Properties predicted by machine learning for known or invented materials (not calculations)

[ML-r2SCAN+rVV10 with HSE06 band edges] Mo3B2 (100)/aluminum nitride (11-20) interface, coincidence cell 2 (remark: this method failed a lab check): electron barrier = 2.60 eV
[ML-r²SCAN] monoclinic Sc1 Y1 (space group C2/m, No. 12): plasma frequency = 2.13 eV
[ML-r²SCAN] tetragonal Ag4 In1 La2 Zn3 (space group P-4m2, No. 115): estimated band gap = 0.00 eV
[ML-HSE06] tetragonal Ir1 K3 O4 (space group I4/mmm, No. 139), (100) surface, from the bulk band edges: ionization energy = 3.56 eV